Estimated by a model fitted to DFT

{"compound": "HfO2", "space_group": "Pca21", "system": "Ca on Hf's site next to Se on O's site", "method": "ML-DFT-HSE06", "remark": "shallow levels aren't counted", "triple acceptor level (-3/-2) above E_v [eV]": 6.02}
{"compound": "HfZrO₄", "space_group": "Pc, #7", "system": "fluorine interstitial neighboring an antimony dopant on a hafnium site, long-range-ordered alloy", "method": "surrogate DFT-HSE06", "remark": "shallow levels aren't counted", "donor level (0/+1) above E_v [eV]": 0.94}